These calculated values have been blurred a little, so none is exact.

We consider a defect pair of a lanthanum dopant on a hafnium site and an yttrium dopant on a hafnium site in o-hafnia (Pca21) (remark: the host may rearrange around La_Hf–Y_Hf(+2); the host may rearrange around La_Hf–Y_Hf(+1)), for which the approximate HSE trap depth E_c − E_t (+1/+2) is about 5.85 eV.
Based on approximate r²SCAN, the rigid work of separation for AgOs on amorphous HfSiO4 (remark: a learned potential made the glass) is estimated at 0.0 J/m².
For the Cd0.8125Mg0.1875S0.8125Se0.1875–In0.25Al0.625Ga0.125As0.8125Sb0.1875 heterointerface, coherently strained to (110)-oriented InP (remark: this method failed a lab check: barrier for electrons), approximate HSE06 + SOC gives the barrier height for electrons going from Cd0.8125Mg0.1875S0.8125Se0.1875 to In0.25Al0.625Ga0.125As0.8125Sb0.1875 as 0.91 eV.
For a system consisting of Cu migration by the interstitial mechanism in SrTiO3 (I4/mcm, tetragonal, charge +1), the approximate r²SCAN migration barrier in all three dimensions is about 1.13 eV.
Based on approximate HSE, the binding energy (neutral pair from neutral constituents, energy released on pairing) for a defect pair of a magnesium dopant on an indium site and a magnesium dopant on an indium site in bixbyite indium(III) oxide (Ia-3) is estimated at 1.46 eV.
Density functional theory with approximate r²SCAN puts the binding energy ((Si_Zn-v_O)[+4] formed from Si_Zn[+2] + v_O[+2], energy released on pairing) for Si on Zn's site next to a vacancy of O in wurtzite ZnO (P63mc) (remark: Si_Zn–v_O(+4) may not be converged) at -1.33 eV.
Within the approximate dielectric-dependent hybrid + SOC approximation, the barrier height for holes going from Ba0.5Sr0.5TiO3 to YInO3 for the BaxSr1−xTiO3 (x = 0.5)–YInO3 heterointerface, coherently strained to (001)-oriented Ba0.5Sr0.5TiO3 takes the value 0.31 eV.
